A machine-learned model estimated all of the following values to approximate the stated functional; they are not calculations or measurements. Some random noise has been added.

For reference, the surrogate r2SCAN meta-GGA bulk-to-interface segregation energy for fluorine at an interstitial site at the junction of amorphous Ti$_{0.8}$Zr$_{0.2}$O$_2$ and Ge (001) (remark: an idealized interface; a learned potential made the glass) is -0.5 eV.
For the relaxed film-substrate work of separation of Cr (110) on Si$_3$N$_4$ (10$\bar{1}$0) (β-silicon nitride structure) with fluorine at a dose of 9.1e14 cm^-2 between them (remark: not checked against measurements), surrogate r2SCAN meta-GGA yields 0.8 J m-2.
In surrogate r2SCAN meta-GGA, the film-substrate work of separation (including relaxation, with the impurity remaining on the surface where it is more stable) associated with Pb (111) deposited over oxygen impurities at 5.8e14 cm⁻² on B-terminated VB$_2$ (0001) (aluminium diboride structure) (remark: not checked against measurements) is about 0.79 J m-2.
Method: surrogate HSE06 hybrid DFT; property: pair binding energy (energy cost of separating the pair) for neutral pair from neutral constituents; structure: a Ta atom occupying a Sc lattice site complexed with a Bi atom occupying an O lattice site in cubic scandia (Ia-3, #206); value: 2.29 eV.
The surrogate HSE06 hybrid DFT prediction for the neutral-interstitial binding energy of a cluster of two N substituted next to a vacancy in diamond-cubic Ge (Fd-3m) after capturing interstitial vanadium is about 4.47 eV.
The sequential binding energy (energy with which the preformed neutral cluster holds one further neutral interstitial) for the complex formed when the Nb_i defect joins the vacancy-centred Mg3V cluster in diamond-cubic Ge, according to surrogate HSE06 hybrid DFT, is about 2.4 eV.
In this work, the complex binding energy (neutral defects, isolated defects minus complex) for the complex formed by an interstitial manganese atom and an interstitial vanadium atom in diamond cubic silicon at the surrogate HSE06 hybrid DFT level is 1.44 eV.
If you need the segregation energy (dopant energy at the best interface site minus that inside the semiconductor) for boron substituting for Si where YTe meets SiGe (110) (remark: an idealized interface), surrogate r2SCAN meta-GGA gives -0.5 eV.
Surrogate r2SCAN meta-GGA | the interface between Cr (110) and SrF$_2$ (111) (fluorite structure) containing hydrogen at a dose of 1.1e15 cm^-2 (remark: not checked against measurements) | work of separation after relaxation | 0.3 J m-2
Within the surrogate HSE06 hybrid DFT approximation, the complex binding energy for neutral pair from neutral constituents (positive means attraction) for a defect pair of a copper interstitial and a substitutional platinum impurity at the zinc site in TeZn takes the value about 1.3 eV.
The segregation energy (final minus initial energy as the dopant leaves the semiconductor interior for the best interface site) for the GdSi$_2$/Ge (001) heterointerface hosting hydrogen at an interstitial site (remark: an idealized interface), according to surrogate r2SCAN meta-GGA, is about -1.73 eV.
Evaluating the relaxed work of separation (impurity left on the energetically preferred surface) for O-terminated PtCoO$_2$ (0001) (delafossite structure) coated with Tl (0001), with chlorine at a dose of 5.6e14 cm^-2 at the boundary (remark: not checked against measurements) with surrogate r2SCAN meta-GGA gives 1.5 J m-2.
The predicted separation energy per unit area (after relaxation, impurity kept on the side that minimizes the energy) for a film of Tl (0001) on W$_2$C (111) (ζ-Fe2N structure) with 1.00 ML of phosphorus at the interface (remark: not checked against measurements), using surrogate r2SCAN meta-GGA, is 0.8 J m-2.
The value we adopt for the surrogate HSE06 hybrid DFT binding energy E_b (energy cost of separating the pair) for neutral defects of Cl_O-Sc_i in sinoite (Si2N2O) is -0.1 eV.
Here the dopant segregation energy for one arsenic atom in place of a host Si atom at the interface of Si (001) with an overlayer of Ta$_2$B (remark: an idealized interface) is given by surrogate r2SCAN meta-GGA as -0.58 eV.
Within the surrogate HSE06 hybrid DFT approximation, the E_bind (positive if bound) for neutral pair from neutral constituents for the Bi-Zn pair (Bi_{O}–Zn_{i}) in quartz (silicon(IV) oxide) (P3_221, no. 154) takes the value about 3.7 eV.
Using surrogate HSE06 hybrid DFT, we find that the interstitial detachment energy (cost of moving the added interstitial far from the cluster, all species neutral) for platinum at an interstitial site added to a single As3V defect in diamond-cubic Ge (Fd-3m) is 3.14 eV.
For Cd_Sn-Pt_Sn in α-SnO (P4/nmm), surrogate HSE06 hybrid DFT gives the Eb for neutral defects (positive means attraction) as 0.3 eV.
